Estimates for ideal, clean interfaces

Fm-3m VN(100) on Ibam SiS2(010); ML-predicted r²SCAN+rVV10 (remark: this method failed a lab check: work of separation); ideal work of separation: 0.35 J/m^2
CuZn(110)/KCl(001) (rock salt structure) interface; ML-predicted r²SCAN+rVV10 (remark: this method failed a lab check: a work of adhesion's change between two substrates); ideal work of separation: 0.33 J/m^2
ErNiSb(110) [F-43m]/Sr2GeSe4(010) [Ama2] interface; ML-predicted r²SCAN+rVV10; ideal work of separation: 1.13 J/m^2
V3S(101) [I-42m]/NaRhO2(0001) [R-3m] interface; ML-predicted r²SCAN+rVV10 (remark: this method failed a lab check: work of separation); ideal work of separation: 0.78 J/m^2